Machine-learning estimates for known or invented materials (not first-principles results)

With ML-r²SCAN+rVV10, we obtain for amorphous 52.6Nb2O5-19.8Al2O3-27.6ZrO2 (mol%) (remark: a learned potential made the glass) a formation energy of -3.0 eV/atom. With ML-r²SCAN, we obtain for a (110) slab of Li3CrO4Cl in P4/nmm a surface energy of 0.3 J/m2. Calculations on the a-HfO2–ReRu interface, interfacial oxygen 4.5 nm⁻² with ML-r²SCAN (remark: a learned potential made the glass; this method failed a lab check) yield an effective work function of 4.8 eV. Calculations on TiN(001) in contact with Sc-terminated ScB2(11−21) (aluminium diboride structure) with ML-r²SCAN+rVV10 (remark: this method failed a lab check) yield a work of separation of 1.6 J/m². Calculations on C2/m SrBi2O4(100) on Ia-3 Dy2O3(110) with ML-r²SCAN+rVV10 with HSE06 band edges (remark: 4f levels left out) yield a valence offset (film less substrate) of 0.4 eV. Calculations on Hg2SnGeP4 in I-4 with ML-r²SCAN yield a mean lattice thermal conductivity with one isotope of each element at 300 K by the Boltzmann equation in r2SCAN of 2.1 W/(m K). With ML-r²SCAN with HSE06's shift, we obtain for amorphous 42.4La2O3-27.1Al2O3-30.5ZrO2 (mol%) (remark: a learned potential made the glass; this method failed a lab check) an estimated Tauc gap of 5.4 eV. With ML-r²SCAN, quasi-harmonic to first order, we obtain for Pd3Cu3Y2 in P-6m2 a mean linear thermal expansion at 300 K by r2SCAN of 14 10⁻⁶/K. Calculations on the point defect N(O) in CuTcO3 in C2/m with ML-r²SCAN with HSE06 band edges (remark: further charges may be stable) yield a transition level above valence band (0/-1) of 0.8 eV. With ML-r²SCAN, we obtain for Ba2ZrO3 in Immm (remark: without LO-TO splitting) a top optical phonon of 516 cm-1. With ML-r²SCAN+rVV10 with HSE06 band edges, we obtain for tetragonal Mo3B2(201)/tetragonal Ga2AsP(112) [zincblende (110)], fit 4 (remark: this method failed a lab check) an electron barrier of 0.8 eV. Calculations on orthorhombic CaSc2O4(100) on cubic Si(110) with ML-r²SCAN+rVV10 with HSE06 band edges yield a valence offset (film less substrate) of -2.6 eV.